Approximate values from a learned model for possibly hypothetical materials (not first-principles results):

Calculations on a neutral O vacancy in NiSrO4 (space group Pbcn) with ML-DFT (r2SCAN) yield a change in net magnetic moment per vacancy of 0.008 μ_B. Calculations on a neutral missing S atom in Ba1 Cu1 S3 Sc1 (space group Cmcm) with ML-DFT (r2SCAN) yield a change in net magnetic moment per vacancy of 0.001 μ_B. With ML-DFT (r2SCAN), we obtain for a neutral missing O atom in O12 Sc4 Sn3 (space group P-1) a change in net magnetic moment per vacancy of -0.002 μ_B. With ML-DFT (r2SCAN), we obtain for a neutral missing Sr atom in Ge2 Rh2 Sr1 (space group I4/mmm) a change in net magnetic moment per vacancy of 0.001 μ_B. With ML-r2SCAN+rVV10, we obtain for a neutral Te vacancy in MgSb2Te4 (space group R-3m) a change in net magnetic moment per vacancy of 0.001 μ_B. With ML-DFT (r2SCAN), we obtain for a neutral missing N atom in Li17 N17 Zr9 (space group P3m1) a change in net magnetic moment per vacancy of 0.001 μ_B. With ML-DFT (r2SCAN), we obtain for a neutral missing S atom in Na1 Nb4 S8 (space group Cm) a change in net magnetic moment per vacancy of 0.014 μ_B. With ML-r2SCAN+rVV10, we obtain for a neutral missing O atom in O12 P3 Sb1 Zr1 (space group R3c) a change in net magnetic moment per vacancy of -0.004 μ_B. Calculations on a neutral Ca vacancy in Ca6Au2Ge9 (space group Fmmm) with ML-DFT (r2SCAN) yield a change in net magnetic moment per vacancy of -0.002 μ_B. Calculations on a neutral missing F atom in Ag3 As2 Cs7 F6 K2 (space group R-3m) with ML-r2SCAN+rVV10 yield a change in net magnetic moment per vacancy of 0.882 μ_B. Calculations on a neutral missing O atom in Bi1 Nb3 Ni3 O16 Si9 (space group R3m) with ML-DFT (r2SCAN) yield a change in net magnetic moment per vacancy of -0.006 μ_B. Calculations on a neutral missing Se atom in Ca4 La1 S2 Sb1 Se2 (space group R3m) with ML-r2SCAN+rVV10 yield a change in net magnetic moment per vacancy of 0.009 μ_B. With ML-DFT (r2SCAN), we obtain for a neutral missing N atom in Ba1 Mg2 N6 Nb1 Ta1 Zn1 (space group P-42m) a change in net magnetic moment per vacancy of 0.998 μ_B. Calculations on a neutral Te vacancy in BaTe3 (space group P-421m) with ML-r2SCAN+rVV10 yield a change in net magnetic moment per vacancy of -0.001 μ_B. With ML-r2SCAN+U, we obtain for a neutral O vacancy in NaCrSiO4 (space group Cmcm) a change in net magnetic moment per vacancy of -0.003 μ_B. Calculations on a neutral N vacancy in Sr3AlWN5 (space group Cmcm) with ML-DFT (r2SCAN) yield a change in net magnetic moment per vacancy of 0.938 μ_B. Calculations on a neutral Cu vacancy in Cu3SnS4 (space group Pmn21) with ML-DFT (r2SCAN) yield a change in net magnetic moment per vacancy of -0.002 μ_B. With ML-DFT (r2SCAN), we obtain for a neutral missing N atom in Al1 Li10 N7 Zr2 (space group P-1) a change in net magnetic moment per vacancy of 0.992 μ_B. Calculations on a neutral missing S atom in S3 Sn1 Y1 (space group P-31m) with ML-r2SCAN+rVV10 yield a change in net magnetic moment per vacancy of -0.002 μ_B. Calculations on a neutral missing As atom in As3 B4 C1 K1 (space group Pmm2) with ML-DFT (r2SCAN) yield a change in net magnetic moment per vacancy of 0.502 μ_B. Calculations on a neutral missing O atom in O13 Re2 W2 (space group Pba2) with ML-r2SCAN+rVV10 yield a change in net magnetic moment per vacancy of 0.020 μ_B. With ML-r2SCAN+rVV10, we obtain for a neutral missing Se atom in Be2 Se3 Zn1 (space group Cc) a change in net magnetic moment per vacancy of -0.001 μ_B. With ML-DFT (r2SCAN), we obtain for a neutral La vacancy in LaPd2 (space group Imma) a change in net magnetic moment per vacancy of -0.003 μ_B. With ML-r2SCAN+rVV10, we obtain for a neutral missing Te atom in Li1 Sb1 Sr4 Te3 (space group P-3m1) a change in net magnetic moment per vacancy of 0.003 μ_B.